* WCa3O6 [R-3, rhombohedral]: ML-r2SCAN meta-GGA static relative permittivity 13.3
* VZrCl6 [P-31m, trigonal]: ML-r2SCAN meta-GGA bulk modulus K 10.7 GPa
* Mg4B6O12Te [I-43m, cubic], (1 0 0) slab: ML-r2SCAN meta-GGA E_surf 1.30 J m⁻²
* rhombohedral MgPSe3(0001)/rhombohedral Al2O3(01-12) interface: ML-r²SCAN+rVV10 with HSE06 band edges Ev(MgPSe3) - Ev(Al2O3) 1.35 eV
* Bi3GdO4Br4 [P4mm, tetragonal]: ML-r²SCAN+rVV10 hole mass 1.62 m₀
* Sn3GeO6 [R3, rhombohedral], migration of the Sn interstitial, ion charge: 2, path: the easiest: ML-HSE06 on a learned potential's paths migration energy barrier 0.70 eV
* WIn3O6 [C2221, orthorhombic], neutral O-site vacancy (V_O), O-rich: ML-r2SCAN meta-GGA E_f 3.79 eV
* LiZn2InSe4 [I-42m], (102) surface: an ML model of the study of adsorption in HSE06+D4 (starting from r²SCAN+rVV10's structures) E_ads(O) from HSE06+D4 2.15 eV
* FeHfP2O8 [P21/m, monoclinic], at 300 K: ML-r²SCAN+U lattice thermal conductivity without isotope scattering 4.4 W/m-K
* CrCa16Si7O32 [P1, triclinic], (0 0 1) slab: ML-r2SCAN meta-GGA E_surf 1.00 J m⁻²
* GaTi on amorphous HfO2: ML-r2SCAN meta-GGA (remark: a learned potential made the glass; this method failed a lab check) effective work function (EWF) 3.78 eV
* SP [Pbca]: ML-r²SCAN+rVV10 electron effective mass m* 1.05 m₀
* GaHg2CoS4 [P63/mmc, hexagonal]: ML-r²SCAN+rVV10 bulk modulus K 65 GPa
* TaW5O20N [P1, triclinic]: ML-r²SCAN+U and HSE06 static relative permittivity 44.0
* largely disordered TlZn on amorphous Al2O3 with 7 O/nm² between them: ML-r2SCAN meta-GGA (remark: a learned potential made the glass; this method failed a lab check) effective work function (EWF) 5.00 eV
* amorphous Ge47As27Sb14Te12 (at.%): ML-r²SCAN+rVV10 (remark: a learned potential made the glass) Young's modulus E 44.2 GPa